Pd3MnSc2 (space group Pmma)
functional: ML-r²SCAN
shear modulus: 40.2 GPa

Ta(110)/Hf-terminated HfB2(0001) interface
functional: ML-r²SCAN+rVV10
remark: this method failed a lab check
work of separation: 4.86 J/m²

amorphous Sb55La45 oxynitride with 42% N
functional: ML-r²SCAN
remark: a learned potential made the glass
static dielectric constant: 23.7

LaCa3Sr4Se2F15 (space group P4/nmm)
functional: ML-r²SCAN
shear modulus: 34.9 GPa

amorphous zirconium lutetium oxynitride (Zr0.96Lu0.04O0.523N0.971)
functional: ML-r²SCAN+rVV10
remark: a learned potential made the glass
formation energy: -2.35 eV/atom

PdGa5 on a GaSb(100) substrate
functional: ML-r²SCAN with HSE06 band edges
remark: this method failed a lab check
electron barrier: 0.44 eV

CdAs2 (space group I4122), C on As's site
functional: ML-r²SCAN+rVV10 with HSE06 band edges
remark: further charges may be stable
transition level above valence band (0/-1): 0.18 eV

Pd(001) on ZrSi(210) (FeB structure)
functional: ML-r²SCAN+rVV10
remark: this method failed a lab check
work of separation: 4.42 J/m²